ML-r2SCAN+rVV10 gives amorphous 87.6GeO2·12.4Nb2O5 (remark: a learned potential made the glass) a formation energy of -1.99 eV/atom. ML-DFT-r2SCAN predicts that Pd7Ca3As4 [C2/m] has a shear modulus of 38.2 GPa.